# Output of a DFT surrogate for known or invented materials (not calculations)

formula  space group  system  method  phonon frequency at which cumulative κ_lat reaches 50% of the total [cm-1]
CaYAgTe3  Cmcm, #63  temp. 300 K  ML-r2SCAN+rVV10  31
CaP2O6 (calcium metaphosphate)  Pbcn, #60  temp. 300 K  ML-DFT (r2SCAN)  72
Li2YSnBiTe5S  P-1, #2  temp. 300 K  ML-r2SCAN+rVV10  27
BaVTeO6  P-31c, #163  temp. 300 K  ML-DFT (r2SCAN)  58
RaAl2As2O7  R32, #155  temp. 300 K  ML-DFT (r2SCAN)  52
Dy2GeO5  Imm2, #44  temp. 300 K  ML-DFT (r2SCAN)  53
SnSe7  P1, #1  temp. 300 K  ML-r2SCAN+rVV10  27
Cs3KSe4  Immm, #71  temp. 300 K  ML-r2SCAN+rVV10  22
Sm13Tm3O24  C2  at 300 K  ML-DFT (r2SCAN)  47
BaSb  P-62m  at 300 K  ML-r2SCAN+rVV10  35
BaPr2MgO5  I4/mcm, #140  temp. 300 K  ML-DFT (r2SCAN)  58
PTeI  C2/m  at 300 K  ML-r2SCAN+rVV10  39
Rb4NaC3Br2O3  Cmcm, #63  temp. 300 K  ML-DFT (r2SCAN)  31
NiSO3  P21/m  at 300 K  ML-r2SCAN+rVV10  75
Cs2AsPS6  C2/m, #12  temp. 300 K  ML-r2SCAN+rVV10  24
MgPr2ZnO5  I4/mcm, #140  temp. 300 K  ML-DFT (r2SCAN)  55